Rough figures, taken from calculations and perturbed at random.

Question: For interstitial Ta (Ta_i) diffusion in aluminum arsenide (doubly positive, unpaired electrons: 3) (remark: If the spin changes on the way, to 1 unpaired electrons, the barrier in r2SCAN could be as low as 2.27 eV; If the spin changes on the way, to 1 unpaired electrons, the barrier in HSE06 could be as low as 2.34 eV), what is the migration energy (Em) for three-dimensional transport in approximate DFT (r2SCAN)? Answer: about 2.2 eV.
Based on approximate r2SCAN (Ansatz, on VASP's structure), the E_seg relative to the bulk for sample 2 of the contact of amorphous Co0.50Si0.50 on silicon with Si replaced by Se at plane 2, site 1 (4 Si neighbours) is estimated at -1.6 eV.
With the approximate DFT (r2SCAN) functional, the relative energy of the most stable configuration found at 4.52 Å separation (q = +1, closest pair set to zero) for the V_O–Ga_Ti center in rutile titanium dioxide (remark: sensitive to the host's soft mode) works out to 0.29 eV.
Within approximate r2SCAN with hybrid band edges, the barrier height for electrons going from InAs to Ta0.6Zn0.4O1.9 for a-Ta0.6Zn0.4O1.9/InAs (remark: a learned potential made the glass; this method failed its lab check) comes to about 2.6 eV.
For Os dissolved in W at 750 K, the segregation energy at the most favourable site expected from approximate DFT (r2SCAN) is about -1.47 eV.
For the monovacancy formation energy for vacancy-assisted diffusion of substitutional Nb on Au sites in gold, the approximate DFT (r2SCAN) value is 0.77 eV.
Checked the approximate hybrid DFT (HSE06) metastable E_CBM - E(4-/5-) for the O_i–Ge_La center in A-type lanthanum oxide (remark: some electrons of Ge_La–O_i(-5) may be the host's own; the host may rearrange around Ge_La–O_i(-5)) and got about 0.88 eV.
With approximate hybrid DFT (HSE06), the association energy for neutral defects (isolated defects minus complex) for the V_O–Sn_Ga center in monoclinic gallium oxide is 1.05 eV.
The entry for the C_N–C_B center in c-boron nitride records the approximate hybrid DFT (HSE06) E_CBM - E(+/0) as about 5.51 eV.
With exchange and correlation described by approximate DFT (r2SCAN), the diffusivity activation energy EA for Al migration by the vacancy mechanism in Mo (Im-3m, bcc, on Mo's site, paired with a vacancy of Mo) is 4.65 eV.
